compound; method; interface energy [J/m²]
ZrRu₂ on CdTe(110); ML-r2SCAN; 0.7
Pt₅Ga₃ on α-Ga₂O₃(0001); ML-r2SCAN; 1.1
NiAs₂ on CdZnTe₂(110); ML-r2SCAN; 1.0
ScRh₃ on Ga₂AsP(001); ML-r2SCAN; -0.3
ErS on Ga₂AsP(110); ML-r2SCAN; 0.3
Hf₂Ga on BAs(001); ML-r2SCAN; 0.5
Zr5Si3 on α-Ga2O3(0001); ML-r2SCAN; -3.5
YGe on Ga₂AsP(001); ML-r2SCAN; -0.5